Surrogate-model predictions

Within ML-r2SCAN+rVV10, trigonal Ti3O (0001) covered by orthorhombic NiGe (001) is found to have an interface separation energy of 3.98 J/m². B2 YAg (110) covered by cubic Ti2C (100) was studied in ML-r2SCAN+rVV10, where its interface separation energy equals 2.46 J/m².